Estimates for ideal, clean interfaces

P42/n Zr3Ge(100) on I4/mmm Sr4As2O(001) was studied in estimated r²SCAN+rVV10 (remark: this method failed a lab check: work of separation), where its work of separation equals 1.4 J/m².